Neural-network predictions

ML-r2SCAN+rVV10 with HSE06 band edges predicts that LiCl (100) on a ferroelectric orthorhombic ZrO2 (110) substrate has a valence-band offset (LiCl minus ZrO2) of -0.28 eV.

ML-r2SCAN+rVV10 with HSE06 band edges gives Ba4Ta2O9 (0001) on a LaCuO2 (01-12) substrate a valence-band offset (Ba4Ta2O9 minus LaCuO2) of -0.78 eV.

ML-r2SCAN+rVV10 with HSE06 band edges gives Bi2O3 (010) on a KAgO (101) substrate, coincidence cell 2 a valence-band offset (Bi2O3 minus KAgO) of -0.42 eV.

ML-r2SCAN+rVV10 with HSE06 band edges predicts that LaNbO4 (010) on a MgRh2O4 (100) substrate has a valence-band offset (LaNbO4 minus MgRh2O4) of -1.68 eV.